Task: estimate the ML-r²SCAN result for CaCuIrO5 (110) (space group P1).
Answer: H adsorption energy (r2SCAN) -1.9 eV

Task: estimate the ML-r²SCAN result for Ti2Sn (0001) (space group P63/mmc).
Answer: H adsorption energy (r2SCAN) -1.2 eV

Q: What does an ML model of the study of adsorption in HSE06+D4 (starting from r2SCAN+rVV10's structures) give for Ir6Pt2B8Br (001) (space group C2/m)?
A: The HSE06+D4 adsorption energy of oxygen is 1.0 eV.

Q: What does ML-RPBE give for Cu3Ag2 (001) (space group P4/nmm)?
A: The RPBE E_ad(CO) is -0.1 eV.

Q: What does ML-r²SCAN give for Mg4AlN2 (130) (space group Cmcm)?
A: The H adsorption energy (r2SCAN) is -0.8 eV.

Q: What does an ML model of the study of adsorption in HSE06+D4 (starting from r2SCAN's structures) give for the (11-1) surface of TiAg3BiTe3O14 (space group Cc)?
A: The E_ads of OH (HSE06+D4) is 0.9 eV.

Q: What does ML-RPBE give for MoZnSi (010) (space group Cmcm)?
A: The RPBE adsorption energy of N is 0.0 eV.

Q: What does an ML model of the study of adsorption in HSE06+D4 (starting from r2SCAN+rVV10's structures) give for Ba2SiAs2 (111) (space group P21/c)?
A: The HSE06+D4 adsorption energy of oxygen is -1.0 eV.

Q: What does ML-r²SCAN give for YbGa4 (100) (space group C2/m)?
A: The H adsorption energy (r2SCAN) is -0.2 eV.

Task: estimate the ML-r²SCAN result for Ag2Ir3O9 (10-11) (space group P-6m2).
Answer: H adsorption energy (r2SCAN) -1.6 eV

Task: estimate the ML-RPBE result for CuZn4Se8 (100) (space group F-43m).
Answer: RPBE E_ad(NH2) 0.6 eV

Q: What does an ML model of the study of adsorption in HSE06 (starting from r2SCAN's structures) give for the (11-21) surface of MoHfSi (space group P3212)?
A: The CO adsorption energy (HSE06) is -2.6 eV.

Q: What does ML-r²SCAN give for NaRu2Sn2 (201) (space group P4/mbm)?
A: The O adsorption energy (r2SCAN) is -0.4 eV.

Task: estimate the ML model of the study of adsorption in HSE06+D4 (starting from r2SCAN's structures) result for the (100) surface of YbPd4Ga2 (space group I4/mcm).
Answer: HSE06+D4 adsorption energy of oxygen -0.3 eV

Task: estimate the ML-RPBE result for Mn5Si5Te4S (101) (space group Pnma).
Answer: RPBE adsorption energy of H -0.2 eV

Task: estimate the ML model of the study of adsorption in HSE06 (starting from r2SCAN+rVV10's structures) result for Sr3LaAs2Te (30-1) (space group C2).
Answer: HSE06 ΔE_ads(S) -2.8 eV